Approximate values: calculated results with some random noise added.

The approximate r2SCAN value of the relative energy (Si site in bulk-like Si0.75Ge0.25 vs. main interface site) for carbon occupying Ge or Si lattice sites at the interface of Si0.75Ge0.25 on (001)-oriented silicon (1.69×10¹⁴ per cm²) (remark: the alloy is an ordered stand-in) is 0.08 eV.
Next is Se replacing N at the interface between AlN and the GaN(0001) substrate (2.85×10¹⁴ per cm²), where approximate HSE06 puts the energy change on moving the impurity from the main interface site to the N site in the second atomic layer of GaN at about 0.02 eV.
When Mg in place of Ge or Si at the interface of Si0.5Ge0.5 on Si(110) (1.19×10¹⁴ per cm²) (remark: another sort of site lies lower; the alloy is an ordered stand-in) is treated with approximate HSE06, the relative energy (Ge site in bulk-like Si0.5Ge0.5 vs. main interface site) is about 0.0 eV.
Here the E(Si site, interior of Si) − E(main interface site) for Tl_Ge or Tl_Si at the Ge/Si(111) interface (1.95×10¹⁴ per cm²) is given by approximate HSE06 as 0.35 eV.
Turning to Bi in place of Ge or Si at the interface of Ge on Si(001) (1.69×10¹⁴ per cm²), the approximate r2SCAN substitutional impurity energy in the third atomic plane of silicon, referenced to the principal interface site amounts to about 0.06 eV.
For Sn_Ge or Sn_Si at the Ge/Si(001) interface (1.69×10¹⁴ per cm²), the E(Si site, interior of Si) − E(main interface site) expected from approximate HSE06 is 0.0 eV.
For the energy on the As site in the fourth atomic layer of GaAs relative to the main interface site of P replacing As at the interface between In0.25Ga0.75As and the GaAs(001) substrate (1.56×10¹⁴ per cm²), approximate r2SCAN yields about 0.01 eV.
Turning to Cu as an interstitial at the interface of InAs on GaSb(001) (1.33×10¹⁴ per cm²), the approximate r2SCAN ΔE (interstitial in InAs interior minus main interface site) amounts to -0.1 eV.
For a system consisting of Sn in place of Ge or Si at the interface of Ge on Si(111) (1.95×10¹⁴ per cm²), the approximate HSE06 energy with respect to the main interfacial site when replacing Si in the first atomic layer of silicon is about 0.01 eV.
The value we adopt for the approximate r2SCAN relative energy (P site in bulk-like In0.5Al0.5P vs. main interface site) of As replacing P at the interface between In0.5Al0.5P and the In0.5Ga0.5P(001) substrate (1.55×10¹⁴ per cm²) is about 0.01 eV.
This section concerns H as an interstitial at the interface of Al0.25Ga0.75As on GaAs(001) (1.56×10¹⁴ per cm²), whose interstitial site energy at the interface, referenced to the main interface site in approximate HSE06 is about 0.01 eV.
In approximate r2SCAN, the substitutional impurity energy in the third atomic plane of silicon, referenced to the principal interface site associated with lead occupying Ge or Si lattice sites at the interface of Si0.5Ge0.5 on (001)-oriented silicon (1.69×10¹⁴ per cm²) (remark: the alloy is an ordered stand-in) is about 0.01 eV.
